Machine-learning estimates, not calculations

According to surrogate r2SCAN+rVV10, the α-MoGe₂(001)/hexagonal Ru(10-10) interface has a separation work of 4.47 J/m2.

At the surrogate r2SCAN+rVV10 level, the orthorhombic TiSi(110)/orthorhombic ZrGe₂(001) interface shows a separation work of 2.08 J/m2.

At the surrogate r2SCAN+rVV10 level, P4/mmm TiAlN2(001) [rock salt (100)] on C2/m In2Ge2O7(010) (remark: this method failed a lab check: work of separation) shows a separation work of 2.43 J/m2.

At the surrogate r2SCAN+rVV10 level, Fm-3m Al(110) on Im-3 IrAs3(110) (remark: this method failed a lab check: work of separation) shows a separation work of 2.35 J/m2.

According to surrogate r2SCAN+rVV10, R-3 Mo3Te4(10-11) on R-3c TeO3(01-12) (remark: this method failed a lab check: work of separation) has a separation work of 1.31 J/m2.

At the surrogate r2SCAN+rVV10 level, the cubic ZrRu(100)/cubic LaMg(100) interface shows a separation work of 3.61 J/m2.

At the surrogate r2SCAN+rVV10 level, Fm-3m Au(111) on C2/m Gd3BiO3(001) (remark: this method failed a lab check: work of separation) shows a separation work of 1.17 J/m2.

According to surrogate r2SCAN+rVV10, Nb₂C(0001) covered by Al(001) (remark: this method has passed no lab check, and failed one on pairs that react) has an ideal work of separation (W_sep) of 4.3 J/m2.

At the surrogate r2SCAN+rVV10 level, C2/m Ni3Sn4(001) on I4/mmm TaNi2(112) shows a separation work of 3.12 J/m2.

At the surrogate r2SCAN+rVV10 level, the cubic Si(110)/orthorhombic InGaN₂(100) [wurtzite (11-20)] interface shows a separation work of 2.46 J/m2.

According to surrogate r2SCAN+rVV10, the fcc Cu(111)/ZrSi2-type HfGe₂(010) interface has a separation work of 2.91 J/m2.

At the surrogate r2SCAN+rVV10 level, the pyrochlore Ca₂Ta₂O₇(110)/cubic CsAu(110) interface shows a separation work of 0.52 J/m2.